Calculated results with some random noise added

Q: What does approximate HSE06 give for the Ta<sub>Hf</sub>-Y<sub>Hf</sub> associate in orthorhombic hafnium oxide (HfO<sub>2</sub>) (Pca2<sub>1</sub>, no. 29) (remark: some electrons of Ta_Hf–Y_Hf(-3) may be the host's own)?
A: The charge-state transition level (−/3−) referenced to the VBM is 5.35 eV.